Q: What does ML-r2SCAN give for Y$_{3}$Zr$_{6}$Mn$_{6}$Al$_{3}$Si$_{6}$N$_{26}$ (space group Cm, no. 8)?
A: The net moment is 0.000 μB per atom.

Q: What does ML-r2SCAN give for PdGd$_{2}$ZrO$_{7}$ (palladium gadolinium zirconium oxide) (space group Imma, no. 74)?
A: The cohesive energy is 6.33 eV/atom.

Q: What does ML-r2SCAN give for intermetallic LiAl$_{18}$Ga$_{3}$Co$_{3}$ (space group Fmm2, no. 42)?
A: The size of the spin polarisation at Fermi level is 2.5 %.

Q: What does ML-r2SCAN give for intermetallic Sc$_{2}$Co$_{2}$Pd (space group P4/mbm, no. 127)?
A: The rms Fermi velocity is 2.82 ×10⁵ m/s.

Task: estimate the ML-HSE06 + SOC result for CdS0.5Se0.5/Al0.4375Ga0.5625As0.0625Sb0.9375 on InP(110).
Answer: predicted first layer's gap 1.66 eV

Q: What does ML-r2SCAN give for intermetallic Zr$_{2}$Co$_{3}$Ag (space group P6$_{3}$/mmc, no. 194)?
A: The Curie Weiss temperature is 1167 K.

Task: estimate the ML-r2SCAN result for SrCa$_{5}$La$_{2}$Mg$_{10}$Au$_{18}$ (space group Cmmm, no. 65).
Answer: longitudinal sound speed 3.30 km/s

Task: estimate the ML-r2SCAN result for Mg2Ti4Al5V2Pd3 (space group P4/mmm).
Answer: sunlight absorbed by an opaque piece 42.9 %

Task: estimate the ML-r2SCAN + SOC result for Ba$_{2}$MgSbAs (space group Cmc2$_{1}$, no. 36).
Answer: valence spin splitting coefficient α 0.3126 eV Å

Task: estimate the ML-r2SCAN result for KNb3S3 (space group P63/m).
Answer: absorption of a small sphere in water (700 to 1350 nm) 3.45 μm²/μm³

Task: estimate the ML-r2SCAN+rVV10 result for Ag2Pb5Cl12 (space group C2/m).
Answer: formation energy with spin-orbit coupling -1.13 eV/atom

Q: What does ML-r2SCAN give for Sc6Ti2In3Ni2TeP6 (space group P4/mmm)?
A: The interband ε2 (5 eV) is 9.3.

Q: What does ML-r2SCAN give for BaRh$_{2}$Ge$_{2}$ (barium rhodium germanide) (space group Fddd, no. 70)?
A: The absorption of a small sphere in water (400 to 700 nm) is 18.5 μm²/μm³.

Task: estimate the ML-r2SCAN result for Ce$_{5}$V$_{2}$Sb$_{6}$O$_{20}$ (space group I$\bar{4}$3m, no. 217).
Answer: magnetisation 0.118 T

Task: estimate the ML-r2SCAN+rVV10 result for Dy$_{4}$InHg$_{3}$Se$_{6}$ (dysprosium indium mercury selenide) (space group P2/m, no. 10).
Answer: interband ε2 (1 eV) 5.6

Task: estimate the ML-r2SCAN result for Na$_{2}$InNi$_{4}$Rh$_{2}$S$_{12}$ (space group P1, no. 1).
Answer: reflectance (650 nm) 36.2 %

Q: What does ML-r2SCAN give for Ca$_{2}$AlGaCu$_{12}$C$_{2}$ (space group C2/m, no. 12)?
A: The interband ε2 (1 eV) is 37.3.

Task: estimate the ML-r2SCAN + SOC result for Ba$_{4}$Ta$_{2}$O$_{9}$ (barium tantalum oxide) (space group P6$_{3}$/mmc, no. 194).
Answer: valence spin splitting coefficient α 0.0000 eV Å

Q: What does ML-r2SCAN give for Ra$_{6}$La$_{2}$ScO$_{9}$ (radium lanthanum scandium oxide) (space group P$\bar{3}$1m, no. 162)?
A: The density is 7.86 g/cm³.

Q: What does ML-r2SCAN give for a (11$\bar{2}$) slab of Zr$_{5}$TiNi$_{4}$CO$_{18}$ (space group P1, no. 1) (from the bulk band edges)?
A: The electron affinity is 4.08 eV.

Q: What does ML-r2SCAN give for intermetallic Ba$_{4}$GaZn$_{12}$Sn$_{12}$ (space group I$\bar{4}$3m, no. 217)?
A: The cohesive energy is 2.54 eV/atom.

Q: What does ML-r2SCAN give for intermetallic Ca$_{5}$NiIr$_{4}$ (space group P4/mmm, no. 123)?
A: The states at Fermi level is 0.471 per eV per atom.

Task: estimate the ML-r2SCAN+U shifted to the HSE06 gap result for Ni(SeO3)2 (space group P21/c).
Answer: efficiency of an ideal solar cell 0.5 μm thick by direct absorption 11.3 %

Q: What does ML-r2SCAN give for intermetallic Sc$_{2}$InSn$_{2}$ (space group P4/mbm, no. 127)?
A: The interband ε2 (1.5 eV) is 27.9.

Q: What does ML-r2SCAN give for V2In4Ni9Pd9 (space group P321)?
A: The Debye temperature is 334 K.

Q: What does ML-r2SCAN give for Tc$_{2}$FeSi (technetium iron silicide) (space group Fm$\bar{3}$m, no. 225)?
A: The interband ε2 (5 eV) is 10.9.

Q: What does ML-r2SCAN+rVV10 give for R$\bar{3}$c Zr$_{3}$O(0001)/P$\bar{4}$2$_{1}$c Pd$_{4}$S(001)?
A: The shortest distance across is 2.56 Å.

Task: estimate the ML-r2SCAN result for Y$_{8}$V$_{2}$P$_{5}$C$_{5}$ (space group P$\bar{6}$m2, no. 187).
Answer: volume 17.7 Å³ per atom

Q: What does ML-r2SCAN give for Ca$_{8}$InSi$_{2}$ (calcium indium silicide) (space group C2/m, no. 12)?
A: The mean sound speed is 3.13 km/s.

Q: What does ML-r2SCAN+U and HSE06 give for KZrVF$_{7}$ (potassium zirconium vanadium fluoride) (space group Pnna, no. 52)?
A: The birefringence is 0.024.

Task: estimate the ML-r2SCAN result for CuNbF$_{7}$ (copper niobium fluoride) (space group P2$_{1}$/m, no. 11).
Answer: predicted least direct gap slope with log volume 1.03 eV

Task: estimate the ML-r2SCAN result for intermetallic LaAu$_{5}$Rh$_{4}$ (space group P4/mmm, no. 123).
Answer: permittivity at 633 nm (ε2) 20.8